* Be2CdSe3 [Fdd2], interstitial Cd (Cd_{i}), growth conditions most conducive to defect formation: ML-r2SCAN with HSE06 band edges (remark: further charges may be stable) formation energy at the VBM for charge state +2 0.03 eV
* GaIn3Al6As10 [P-43m], vacant Al site (Vac_{Al}), growth conditions most conducive to defect formation: ML-r2SCAN with HSE06 band edges (remark: further charges may be stable) formation energy at the VBM for charge state +2 2.09 eV
* Tl3Pu3HfS8 [R-3m], O on S's site, in the growth that favours it most: ML-r2SCAN with HSE06 band edges (remark: further charges may be stable) formation energy at the VBM for charge state +2 1.18 eV
* MgGa2Se2Te2 [R-3m], Mg vacancy, in the growth that favours it most: ML-r2SCAN+rVV10 with HSE06 band edges (remark: further charges may be stable) formation energy at the VBM for charge state +2 1.41 eV
* Sr2SnGeP4 [I-4], Ge on Sn's site, in the growth that favours it most: ML-r2SCAN with HSE06 band edges (remark: further charges may be stable) formation energy at the VBM for charge state +2 0.61 eV
* ZnMgSe2 [P3m1], interstitial Se (Se_{i}), growth conditions most conducive to defect formation: ML-r2SCAN+rVV10 with HSE06 band edges (remark: further charges may be stable) formation energy at the VBM for charge state +2 0.83 eV
* V4Gd2O13 [C2/c], vacant O site (Va_{O}), growth conditions most conducive to defect formation: ML-r2SCAN with HSE06 band edges (remark: further charges may be stable) formation energy at the VBM for charge state +2 -4.20 eV
* silver antimony disulfide [C2/c], S-site O (O_{S}), growth conditions most conducive to defect formation: ML-r2SCAN with HSE06 band edges (remark: further charges may be stable) formation energy at the VBM for charge state +2 0.82 eV